Estimates for ideal, clean interfaces

Within ML-estimated r2SCAN+rVV10, P41212 TeO2(110) on I-42d CuAlS2(110) is found to have a work of separation per unit area of 0.72 J/m².

Within ML-estimated r2SCAN+rVV10, Fm-3m LuS(100) on Pnma YFeO3(001) (remark: this method failed a lab check: work of separation) is found to have a work of separation per unit area of 2.76 J/m².

Within ML-estimated r2SCAN+rVV10, Pm-3m ZrRu(111) on Pnma CaTiO3(010) (remark: this method failed a lab check: work of separation) is found to have a work of separation per unit area of 2.44 J/m².

C2/c LuNbO4(110) on P-3m1 MgBe2N2(0001) was studied in ML-estimated r2SCAN+rVV10, where its work of separation per unit area equals 1 J/m².

Within ML-estimated r2SCAN+rVV10, I4/mmm VNi3(112) on F-43m AlP(110) (remark: this method failed a lab check: work of separation) is found to have a work of separation per unit area of 2.75 J/m².

P-421c Pd4Se(110) on P3121 GeO2(10-10) was studied in ML-estimated r2SCAN+rVV10 (remark: this method failed a lab check: work of separation), where its work of separation per unit area equals 2.17 J/m².

Within ML-estimated r2SCAN+rVV10, Fd-3m TiW(100) [bcc (100)] on P42/mnm RuO2(101) is found to have a work of separation per unit area of 5.12 J/m².

an Au(001)/NaTaO$_3$(001) stack was studied in ML-estimated r2SCAN+rVV10 (remark: this method failed a lab check: a work of adhesion's change between two substrates), where its interface separation energy equals 0.67 J/m².

Within ML-estimated r2SCAN+rVV10, La(110) (Fm-3m) grown on TiB$_2$(10-12) (P6/mmm) is found to have a work of separation per unit area of 3.3 J/m².

NiAl(110) on ZnO(10−10) (wurtzite structure) was studied in ML-estimated r2SCAN+rVV10 (remark: this method failed a lab check: a work of adhesion's change between two substrates), where its interface separation energy equals 1.68 J/m².

Within ML-estimated r2SCAN+rVV10, an Ir(001)/TiSi-ended Ti$_5$Si$_3$(0001) stack (remark: this method has passed no lab check, and failed one on pairs that react) is found to have an interface separation energy of 5.4 J/m².

Within ML-estimated r2SCAN+rVV10, ScPt$_3$(111) (Pm-3m) grown on NbGa$_3$(101) (I4/mmm) is found to have a work of separation per unit area of 3.64 J/m².

Within ML-estimated r2SCAN+rVV10, LaGa$_2$(0001) (P6/mmm) grown on In(001) (I4/mmm) is found to have a work of separation per unit area of 2 J/m².

Within ML-estimated r2SCAN+rVV10, CaCrO$_4$(101) (I4$_1$/amd) grown on ZnTe(110) (F-43m) is found to have a work of separation per unit area of 0.29 J/m².

TiIr$_3$(100) (Pm-3m) grown on Ga$_2$AsP(112) (P-4m2) [zincblende (110)] was studied in ML-estimated r2SCAN+rVV10 (remark: this method failed a lab check: work of separation), where its work of separation per unit area equals 3.44 J/m².

Within ML-estimated r2SCAN+rVV10, R-3m PtCoO2(0001) on Fm-3m Li2O(111) (remark: this method failed a lab check: work of separation) is found to have a work of separation per unit area of 1.42 J/m².